# Neural-network predictions for materials that may not exist

1. Sr2FeO3Cl (space group P4/nmm, No. 129): ML-r²SCAN+U and HSE06 static k value 15
2. AgPt2S4 (space group P2/m, No. 10): ML-DFT-HSE06 static k value 14
3. Mg3Te2Se (space group Cc, No. 9): ML-r²SCAN and r²SCAN+rVV10 static k value 7
4. Mg3SrTi8O8N8 (space group P1, No. 1): ML-DFT-r2SCAN static k value 53
5. FrIn5Te8 (space group C2/m, No. 12): ML-DFT-r2SCAN static k value 22
6. Sr2Ni(PO4)2 (space group P21/c, No. 14): ML-r²SCAN+U and HSE06 static k value 8
7. SnC (space group P63mc): ML-DFT-r2SCAN static k value 13
8. Al5As3S3 (space group Pmm2): ML-r²SCANh static k value 8
9. Mg3CaO4 (space group I4/mmm, No. 139): ML-DFT-r2SCAN static k value 16
10. Ba3UZr2O9 (space group P-3m1): ML-r²SCAN+U and HSE06 static k value 33
11. Ca10(PO4)6Te (space group P-3, No. 147): ML-r²SCANh static k value 12
12. CaZn3O4 (space group P3m1, No. 156): ML-DFT-r2SCAN static k value 9